Estimates, from a fitted model

compound | ML-estimated thermal conductivity [W/(m K)]
Ag3Co2BiO6 | 2.25
RbTbZnSe3 | 1.13
BeGeO3 | 18.6
KLi3Se2 | 3.33
As3Ru | 9.7
KErSbO4F (C2/m) | 2.01
Ba4Zr3Te10 | 0.50
As2PdO7 | 10.9
KNdZr2O6 | 2.83
Ga0.8Sm1.2NiO4 | 3.33
Zr1.12C0.294Ir0.686Ge0.9 | 4.52
SiS0.2O1.8 | 4.94
SrFCaBS3 (P4/nmm, no. 129) | 1.63
Mg0.88Zn0.12O | 9.2
KAg5Te3 | 0.210
Ca2.83Tb1.17Bi3 | 1.33
RbY(SBr4)2 | 0.61
Sc5Bi4Se | 20.4
TbKW2O8 | 2.85
EuTe3 (P21/m) | 10.4
RbTmMo2O8 (C2/c) | 2.45
DySbO3 | 2.31
K2PGe4 | 1.36
In0.85Si0.15 | 42.7
BaGd2CoS5 | 0.99
Ba2ZnP2 | 1.28
FeH3 | 17.3
KNdTi2Se6 | 0.70
ZnBiSeO | 1.20
TiPRh | 8.7
Sc6LiBi2 | 2.86
YZnGeAs3 | 2.25